Values estimated by a neural network for materials that may not exist.

ML-r²SCAN gives Hf3Ga4Si4Ag6Pt (P-4m2) a longitudinal sound velocity of 4.30 km/s.